{"formula": "Rb6KO4(0001) surface", "sg": "P63mc", "xc": "ML-r²SCAN", "E_vac − EF [eV]": 1.96}
{"formula": "ZrPd4Au(110) surface", "sg": "F-43m", "xc": "ML-r²SCAN+rVV10", "E_vac − EF [eV]": 4.56}